Estimated by a model fitted to DFT

Task: estimate the estimated r2SCAN+rVV10 result for hexagonal MoP(10-10) on trigonal TiSe2(0001).
Answer: work of interfacial separation 0.5 J m-2